Surrogate-model predictions

| crystal | symmetry | case | method | remark | result |
|---|---|---|---|---|---|
| CaF2 | Fm-3m | Br_i^-1, fluorite-type | ML-estimated HSE06 | - | rate-limiting migration barrier 0.86 eV |
| 4H-SiC | - | O on C's site next to interstitial Mn | estimated HSE06 | shallow levels aren't counted | transition level for +2/+1 relative to the VBM 1.11 eV |
| rhombohedral LaAlO3 | - | Fe_Al-W_La complex | ML-estimated HSE06 | - | binding energy (positive if they attract) (Fermi level at the conduction band's bottom) 0.32 eV |
| wurtzite AlN | - | Cd_Al-Hf_Al complex | ML-HSE06 | - | defect-pair binding energy for Cd_Al(-1) + Hf_Al(+1) → Cd_Al–Hf_Al(0) 0.63 eV |
| HfSiO4 | I41/amd | nearest-neighbour pair of Ti on the Si sublattice and C occupying one O site | estimated HSE06 | shallow levels aren't counted | ε(-1/-2) referenced to the valence band edge 3.96 eV |
| c-Si | - | Be on Si's site next to interstitial Fe | ML-predicted HSE06 | - | complex binding energy, Be_Si(-2) + Fe_i(+1) + h⁺ → Be_Si–Fe_i(0) 1.56 eV |
| theta-Al2O3 | C2/m | O interstitial with Ca on the Al sublattice as its nearest neighbour | ML-estimated HSE06 | - | energy gain upon Ca_Al(0) + O_i(+1) → Ca_Al–O_i(+1) 1.37 eV |
| monoclinic HfO2 | - | In on the Hf sublattice and a single N interstitial on neighbouring sites | surrogate HSE06 | shallow levels aren't counted | transition level for +2/+1 relative to the VBM 1.36 eV |